ML estimates (not simulated directly):

cubic ZrO2(110)/AlAs(100) by ML-r2SCAN+rVV10 with HSE06 band edges → valence offset (film less substrate) -3.58 eV
FeSi(110)/BaSbO3(100) (Pm-3m), coincidence cell 2 by ML-r2SCAN+rVV10 with HSE06 band edges → valence offset (film less substrate) 0.48 eV
CuGaO2(01-12)/BiInO3(110) by ML-r2SCAN+rVV10 with HSE06 band edges → valence offset (film less substrate) 1.12 eV
hexagonal GaN(0001)A/Cu2CdSnTe4(001) by ML-r2SCAN+rVV10 with HSE06 band edges → valence offset (film less substrate) -1.87 eV
CsS(101)/Ag2BaSnSe4(010) by ML-r2SCAN+rVV10 with HSE06 band edges → valence offset (film less substrate) -0.20 eV
I-42d CuAlS2(110) on R3m MoS2(0001) by ML-r2SCAN+rVV10 with HSE06 band edges → valence offset (film less substrate) -0.53 eV
Te(10-10)/BaSnO3(110) by ML-r2SCAN+rVV10 with HSE06 band edges → valence offset (film less substrate) 2.70 eV
Ca2SiO4(010)/ScAlN2(010) [wurtzite (10-10)], coincidence cell 2 by ML-r2SCAN+rVV10 with HSE06 band edges → valence offset (film less substrate) -2.27 eV